Learned estimates of DFT results for materials that may not exist (not calculations).

Within ML-r²SCAN, tetragonal SnRh₄CuMg₂ in P4/mmm is found to have an optical absorption per unit volume of a small spherical particle in water between 400 and 700 nm of 18 μm²/μm³. Within ML-r²SCAN, orthorhombic GaV₂Sc₂ in Cmmm is found to have an optical absorption per unit volume of a small spherical particle in water between 400 and 700 nm of 13 μm²/μm³. Within ML-r²SCAN, Pd4Ti3Al2 in P-3m1 is found to have an optical absorption per unit volume of a small spherical particle in water between 400 and 700 nm of 15 μm²/μm³. rhombohedral Mg₃La₄ in R3̄ was studied in ML-r²SCAN, where its optical absorption per unit volume of a small spherical particle in water between 400 and 700 nm equals 19 μm²/μm³. Within ML-r²SCAN, tetragonal Ni₂GdGe₂ in I4/mmm is found to have an optical absorption per unit volume of a small spherical particle in water between 400 and 700 nm of 19 μm²/μm³. Within ML-r²SCAN, Ni4Cu3 in I-43d is found to have an optical absorption per unit volume of a small spherical particle in water between 400 and 700 nm of 18 μm²/μm³. Within ML-r²SCAN, hexagonal Pd₂Ir₂In₂LaCa in P6̄m2 is found to have an optical absorption per unit volume of a small spherical particle in water between 400 and 700 nm of 20 μm²/μm³. Within ML-r²SCAN, hexagonal Rh₃AgIn₃Zn₉ in P6₃mc is found to have an optical absorption per unit volume of a small spherical particle in water between 400 and 700 nm of 15 μm²/μm³. Mg7Sn3O2 in Cmmm was studied in ML-r²SCAN, where its optical absorption per unit volume of a small spherical particle in water between 400 and 700 nm equals 12 μm²/μm³. orthorhombic SnPd₂Ba in Pnma was studied in ML-r²SCAN, where its optical absorption per unit volume of a small spherical particle in water between 400 and 700 nm equals 21 μm²/μm³. Within ML-r²SCAN, monoclinic In₅Rh₂Sc₄ in P2/m is found to have an optical absorption per unit volume of a small spherical particle in water between 400 and 700 nm of 18 μm²/μm³. Within ML-r²SCAN, CaDy2Ni2 in P4/mbm is found to have an optical absorption per unit volume of a small spherical particle in water between 400 and 700 nm of 19 μm²/μm³. Within ML-r2SCAN+rVV10, tetragonal Zr₄Ag₃ScBa₂ in P4̄m2 is found to have an optical absorption per unit volume of a small spherical particle in water between 400 and 700 nm of 21 μm²/μm³. tetragonal Al₈Ti₄Sr in I4/mmm was studied in ML-r²SCAN, where its optical absorption per unit volume of a small spherical particle in water between 400 and 700 nm equals 14 μm²/μm³. orthorhombic YTe₂ in Cmcm was studied in ML-r2SCAN+rVV10, where its optical absorption per unit volume of a small spherical particle in water between 400 and 700 nm equals 13 μm²/μm³. Within ML-r²SCAN, monoclinic CoRhZrMg in C2/m is found to have an optical absorption per unit volume of a small spherical particle in water between 400 and 700 nm of 14 μm²/μm³. rhombohedral AuRhRu₄Mg₄La₂ in R3 was studied in ML-r²SCAN, where its optical absorption per unit volume of a small spherical particle in water between 400 and 700 nm equals 16 μm²/μm³. Within ML-r²SCAN, YMgSrAl in Pmmm is found to have an optical absorption per unit volume of a small spherical particle in water between 400 and 700 nm of 22 μm²/μm³. tetragonal BiSr₂N₂ in P4/mbm was studied in ML-r²SCAN, where its optical absorption per unit volume of a small spherical particle in water between 400 and 700 nm equals 18 μm²/μm³. Within ML-r²SCAN, CaRhIrMg2 in P4/nmm is found to have an optical absorption per unit volume of a small spherical particle in water between 400 and 700 nm of 19 μm²/μm³. tetragonal Co₂Zn₁₄Zr₉Hf₃ in P4/mmm was studied in ML-r²SCAN, where its optical absorption per unit volume of a small spherical particle in water between 400 and 700 nm equals 13 μm²/μm³. cubic Cu₄PdY in F4̄3m was studied in ML-r²SCAN, where its optical absorption per unit volume of a small spherical particle in water between 400 and 700 nm equals 19 μm²/μm³. Within ML-r²SCAN, monoclinic Cu₇Hf₂ in C2/c is found to have an optical absorption per unit volume of a small spherical particle in water between 400 and 700 nm of 18 μm²/μm³. orthorhombic AgZn₂Al₁₁Nb₆Ba in Immm was studied in ML-r²SCAN, where its optical absorption per unit volume of a small spherical particle in water between 400 and 700 nm equals 13 μm²/μm³. trigonal Tl₅Nb₃TaSe₈ in P3̄1c was studied in ML-r2SCAN+rVV10, where its optical absorption per unit volume of a small spherical particle in water between 400 and 700 nm equals 14 μm²/μm³. tetragonal Al₄Rh₅Y in P4/mmm was studied in ML-r²SCAN, where its optical absorption per unit volume of a small spherical particle in water between 400 and 700 nm equals 19 μm²/μm³. Within ML-r²SCAN, tetragonal Zn₆Sc₂Sr in P4/mmm is found to have an optical absorption per unit volume of a small spherical particle in water between 400 and 700 nm of 20 μm²/μm³. orthorhombic V₇Re₃ in Cmcm was studied in ML-r²SCAN, where its optical absorption per unit volume of a small spherical particle in water between 400 and 700 nm equals 8.3 μm²/μm³. orthorhombic OsTi₅ in Cmmm was studied in ML-r²SCAN, where its optical absorption per unit volume of a small spherical particle in water between 400 and 700 nm equals 11 μm²/μm³. orthorhombic Bi₃Au₂Ba₃ in Cmcm was studied in ML-r2SCAN+rVV10, where its optical absorption per unit volume of a small spherical particle in water between 400 and 700 nm equals 13 μm²/μm³. Within ML-r²SCAN, tetragonal Cu₃AgMg₄Sr₂ in P4̄m2 is found to have an optical absorption per unit volume of a small spherical particle in water between 400 and 700 nm of 30 μm²/μm³. tetragonal tungsten mononitride in P4/mmm was studied in ML-r²SCAN, where its optical absorption per unit volume of a small spherical particle in water between 400 and 700 nm equals 12 μm²/μm³.